ML estimates for possibly hypothetical materials (not calculations)

| compound | theory | remark | result |
|---|---|---|---|
| amorphous SiO2/HfO2 with an oxide layer of 75% Cs and 25% Ce | ML-r2SCAN meta-GGA | a learned potential made the glass; this method failed a lab check; the HfO2 is largely crystalline | ΔVth -1.641 V |
| melt-quenched amorphous SiZrON (19.9 at.% Si, 17.7 at.% Zr, 36.8 at.% O and 25.6 at.% N) | ML-r2SCAN with HSE06's shift | a learned potential made the glass; this method failed a lab check | estimated Eg (Tauc) 3.69 eV |